# Surrogate-model predictions for real and hypothetical materials (not simulated directly)

Cs2LiAs (Cmcm) by ML-r2SCAN+rVV10 → CBM effective mass 0.266 m0
SmPS (Pnma) by ML-r2SCAN meta-GGA → CBM effective mass 0.32 m0
Pb2InUBr8 (P2/m) by ML-r2SCAN+rVV10 → CBM effective mass 7.5 m0
RbYbO2 (R-3m) by ML-r2SCAN meta-GGA → CBM effective mass 16.9 m0
Ni2CrO2(BO3) (P61) by ML-r2SCAN+U → CBM effective mass 8.2 m0
Cs3LaCe2S6 (C2/m) by ML-r2SCAN+rVV10 → CBM effective mass 0.99 m0
LiBiP2S6 (P-1) by ML-r2SCAN+rVV10 → CBM effective mass 0.58 m0
In2AlAs3 (P21/c) by ML-r2SCAN meta-GGA → CBM effective mass 0.085 m0
Sr6GaN5 (P63/mcm) by ML-r2SCAN meta-GGA → CBM effective mass 0.29 m0
Ba2WS5 (Pna21) by ML-r2SCAN meta-GGA → CBM effective mass 1.22 m0
Na2Sr3CeTe3S3 (C2/m) by ML-r2SCAN+rVV10 → CBM effective mass 35 m0
Cs4Mn2PS3F17 (C2/c) by ML-r2SCAN+rVV10 → CBM effective mass 16.7 m0
Hf3AlTe4H7 (P212121) by ML-r2SCAN+rVV10 → CBM effective mass 0.73 m0
Sr2ZnBr6 (P42/mnm) by ML-r2SCAN+U → CBM effective mass 0.41 m0
KNa3Cr8Rh4O32 (P-421c) by ML-r2SCAN meta-GGA → CBM effective mass 6.0 m0
Li2ZnAlCl7 (Imma) by ML-r2SCAN meta-GGA → CBM effective mass 0.60 m0
Ca5Ge3O11 (P-1) by ML-r2SCAN meta-GGA → CBM effective mass 0.49 m0
Sr3WO6 (P1) by ML-r2SCAN+U → CBM effective mass 1.83 m0
Na3PtRhS4 (P212121) by ML-r2SCAN meta-GGA → CBM effective mass 1.40 m0
MnSnO4 (P2/c) by ML-r2SCAN+U → CBM effective mass 1.56 m0
Zn3GeF8 (Cm) by ML-r2SCAN+rVV10 → CBM effective mass 1.05 m0
C12H16O3Zn (P21) by ML-r2SCAN+rVV10 → CBM effective mass 5.7 m0
ZnPdS2 (Pna21) by ML-r2SCAN+rVV10 → CBM effective mass 0.89 m0
Ba2SF6 (P63mc) by ML-r2SCAN meta-GGA → CBM effective mass 3.9 m0
CeOCl2 (Pbam) by ML-r2SCAN meta-GGA → CBM effective mass 32 m0
K3B6O10Cl (R3m) by ML-r2SCAN meta-GGA → CBM effective mass 0.59 m0
CaAgSF (Pccm) by ML-r2SCAN meta-GGA → CBM effective mass 0.42 m0
C16H12FeO2Se (P-1) by ML-r2SCAN+rVV10 → CBM effective mass 7.8 m0
Ca5Tl2Sn3I2O21 (P-4) by ML-r2SCAN meta-GGA → CBM effective mass 0.43 m0
CsSc3Te5 (P21/m) by ML-r2SCAN meta-GGA → CBM effective mass 0.86 m0
AlW4Se8 (F-43m) by ML-r2SCAN meta-GGA → CBM effective mass 7.5 m0
K2InFe2CuF13 (P-1) by ML-r2SCAN+U → CBM effective mass 21.2 m0